Surrogate-model predictions

At the ML-estimated HSE06 level, Mo(i) with charge +3 in Cu2O in Pn-3m (cuprite) shows a migration barrier of 1.03 eV.